Estimated by a model fitted to DFT

Formula  Method  Remark  W_sep [J m⁻²]
ZrSi(010) covered by Ir2Si(010)  surrogate r²SCAN+rVV10  -  4.92
rhombohedral InSe(0001) covered by BaI2(001)  surrogate r²SCAN+rVV10  -  0.2
Fm-3m TiN(100) on Pmmn RuB2(110)  surrogate r²SCAN+rVV10  -  2
Fm-3m La(100) on R-3m Sr3V2O8(01-12)  surrogate r²SCAN+rVV10  this method failed a lab check: work of separation  1.18
Cu(111) covered by Hf2Si(001)  surrogate r²SCAN+rVV10  -  3.72
RbHoSe2(10-14) covered by MgAg(110)  surrogate r²SCAN+rVV10  this method failed a lab check: work of separation  0.81
Fm-3m Rb2Te(111) on 4H SiC(0001)A  surrogate r²SCAN+rVV10  -  1.19
CrO2(100) covered by bcc W(110)  surrogate r²SCAN+rVV10  -  2.84
P4/mcc NbTe4(100) on F-43m AgI(110)  surrogate r²SCAN+rVV10  this method failed a lab check: work of separation  0.39
I4/mcm W2B(101) on P63/mmc Ti(10-11)  surrogate r²SCAN+rVV10  -  5.68
Nb5Si3(101) covered by Au(111)  surrogate r²SCAN+rVV10  -  3.14
P6/mmm VB2(10-12) on Pa-3 PdSb2(100)  surrogate r²SCAN+rVV10  -  2.28